- Mg₉Pt₂ScY₂ [Imm2, orthorhombic]: ML-r²SCAN plasma frequency ωp 3.63 eV
- Sc3Co2Pd4Sn3 [I4/mmm]: ML-r²SCAN plasma frequency ωp 3.16 eV
- Ge6Sb3Ir16Pd8 [C2/m]: ML-r²SCAN plasma frequency ωp 2.86 eV
- Pd₈Sn₆Y₄Zn [P4/mmm, tetragonal]: ML-r²SCAN plasma frequency ωp 4.27 eV
- FeHfRh₂ [I4/mmm, tetragonal]: ML-r²SCAN plasma frequency ωp 4.67 eV
- Au₆Hf₂Mg [C2/m, monoclinic]: ML-r²SCAN plasma frequency ωp 3.78 eV
- Ca4SrGa2 [R-3m]: ML-r²SCAN plasma frequency ωp 1.63 eV
- Ni5Si3 [P63/mcm]: ML-r²SCAN plasma frequency ωp 3.63 eV
- Fe₈Pa₃Pt [P3̄1m, trigonal]: ML-r²SCAN plasma frequency ωp 2.34 eV
- C₂Ge₂Mn₄TaZn₂ [P3m1, trigonal]: ML-r²SCAN plasma frequency ωp 2.60 eV
- filled skutterudite Fe₄P₁₂Sm: ML-r²SCAN plasma frequency ωp 1.51 eV
- CGe₃Tb₅ [P6₃/mcm, hexagonal]: ML-r²SCAN plasma frequency ωp 1.88 eV
- diiron arsenide [P4/nmm, tetragonal]: ML-r²SCAN plasma frequency ωp 3.56 eV
- OTe₅Y₄ [C2/m, monoclinic]: ML-r2SCAN+rVV10 plasma frequency ωp 0.83 eV
- Au₈MgPd₈Pt [P1̄, triclinic]: ML-r²SCAN plasma frequency ωp 4.75 eV
- SrCa2NiPt [P31m]: ML-r²SCAN plasma frequency ωp 2.90 eV
- CoHf₆Sn₂ [P6̄2m, hexagonal]: ML-r²SCAN plasma frequency ωp 3.74 eV
- TiP [P63/mmc]: ML-r²SCAN unscreened plasma frequency ωp from the r²SCAN functional 3.16 eV
- FeZn13 [Cmc21]: ML-r²SCAN plasma frequency ωp 3.86 eV
- Cu₃Pt₅ [P1, triclinic]: ML-r²SCAN plasma frequency ωp 3.49 eV
- HfScSi₄Zr₄ [P4/m, tetragonal]: ML-r²SCAN plasma frequency ωp 2.69 eV
- Co₈Ga₃SiTa₃Ti [Pm3̄m, cubic]: ML-r²SCAN plasma frequency ωp 2.85 eV
- FeIrTi₁₄ [Cmmm, orthorhombic]: ML-r²SCAN plasma frequency ωp 2.58 eV
- Ca₃MnSb₂Y₃ [Cmmm, orthorhombic]: ML-r2SCAN+rVV10 plasma frequency ωp 1.67 eV
- HfNbTe₄ [C2/m, monoclinic]: ML-r2SCAN+rVV10 plasma frequency ωp 3.26 eV
- LaPt₃Zn₆ [P2₁/m, monoclinic]: ML-r²SCAN plasma frequency ωp 3.82 eV
- Al₃Sc₂W [Pnnm, orthorhombic]: ML-r²SCAN plasma frequency ωp 2.86 eV
- C₂HfTa [R3̄m, rhombohedral]: ML-r²SCAN unscreened plasma frequency ωp from the r²SCAN functional 6.43 eV
- CaLa2VTe4 [P4/mmm]: ML-r²SCAN plasma frequency ωp 2.26 eV
- CHfSi₁₂Zr₇ [P3m1, trigonal]: ML-r²SCAN plasma frequency ωp 3.43 eV
- Mn₅Sn₃Zr₂ [R3̄m, rhombohedral]: ML-r²SCAN plasma frequency ωp 2.57 eV
- In₇Sr₁₁ [Fm3̄m, cubic]: ML-r²SCAN plasma frequency ωp 1.36 eV